Surrogate-model predictions for real and hypothetical materials (not calculations).

According to ML-r2SCAN, ScAl2Ni3B12 (I-43m) has an intrinsic resistivity at 300 K of 42.2 μΩ·cm.

According to ML-r2SCAN, YCCo2 (I4_1md, tetragonal) has a shear modulus G of 62 GPa.

According to an ML model of a dielectric-dependent hybrid + SOC, the KxNa1−xNbO3 (x = 0.5)/AgTaxNb1−xO3 (x = 0.5) interface, strained to SrTiO3 (001) (remark: this method failed a lab check) has a conduction band lineup (AgTa0.5Nb0.5O3 measured from K0.5Na0.5NbO3) of 0.27 eV.

At the ML-r2SCAN+rVV10 level, amorphous Ge72Ta28 oxide (remark: a learned potential made the glass) shows a Young's modulus of 60 GPa.